SnTlF5 (C2/c) by ML-r2SCAN+U → estimated band gap 3.8 eV
Ba$_3$B$_4$O$_9$ (R32) by ML-r2SCAN0 → electronic permittivity 2.6
BiGaO3/NaNb0.75Sb0.25O3 on BiAl0.75Ga0.25O3(001) by an ML model of a dielectric-dependent hybrid with spin–orbit coupling (remark: this method failed a lab check) → electron barrier from the first layer into the second -0.8 eV
bismuth palladium oxide BiPdO$_3$ (C2/c) by ML-r2SCAN+U (remark: without LO-TO splitting) → highest zone-center phonon 596 cm-1
Ca₉Al₂BiIr₃O₁₈ (#5), (203̄)-oriented surface, from the bulk band edges by ML-HSE06 → ionization potential 4.3 eV
BaAl$_2$(CSe$_3$)$_2$(SeH)$_4$·3H$_2$O (P-1) by ML-r2SCAN+rVV10 → shear modulus 7 GPa
sodium barium bismuth selenide NaBa$_7$Bi$_3$Se$_3$ (R3) by ML-r2SCAN+rVV10 → mean lattice thermal conductivity with one isotope of each element at 300 K by the Boltzmann equation in r2SCAN 1.0 W/(m K)
Ca3Al2(TeO3)6 (R-3c) by ML-r2SCAN → estimated band gap 3.8 eV
potassium niobium tin fluoride KNb$_3$Sn$_4$F$_{21}$ (P6$_3$) by ML-r2SCAN and r2SCAN+rVV10 → static dielectric constant 12
SrGeGa$_2$O$_6$ (110) (Pa-3) by ML-r2SCAN → ionization potential 6.4 eV
MgCdS2 (Pmn21), Ga on Cd's site by ML-r2SCAN with HSE06 band edges (remark: further charges may be stable) → transition level above valence band (+1/0) 3.0 eV
manganese nickel germanide MnNi$_2$Ge$_3$ (P-3m1), (11-20) facet by ML-r2SCAN → work function 4.6 eV